ML estimates

YCu2ScTe4 (I-4), (101) surface, from the bulk band edges
functional: ML-HSE06
E_vac − E_VBM: 5.66 eV